This document contains no calculations or measurements, only machine-learned estimates of what each named method would give. Some random noise has been added.

The ML-predicted r2SCAN meta-GGA number for the dopant segregation energy (positive if the dopant prefers the semiconductor interior to every interface site) of an extra H atom between lattice sites at the interface between LaGe and Si(110) (remark: an idealized interface) is about -1.4 eV.
When an interstitial Zr atom at the interface of CuAl on Si(001) (remark: an idealized interface) is treated with ML-predicted r2SCAN meta-GGA, the interface segregation energy (lowest-energy interface site minus semiconductor bulk site) is -2.59 eV.
Q: What is the ML-predicted r2SCAN meta-GGA best-site segregation energy for the Na_i defect where Y meets Si(110) (remark: an idealized interface)? A: about -3.3 eV.
As for an interstitial vanadium atom at the boundary between Si(001) and a film of NbN (remark: an idealized interface), the solute segregation energy (energy with the dopant at its preferred interface site less that with it in the semiconductor) with ML-predicted r2SCAN meta-GGA comes out at -2.7 eV.
If ML-predicted r2SCAN meta-GGA is used for an interface between CaGe (CrB type) and Ge(110) containing one vanadium atom in an interstitial position (remark: an idealized interface), the resulting segregation energy (final minus initial energy as the dopant leaves the semiconductor interior for the best interface site) is -1.1 eV.
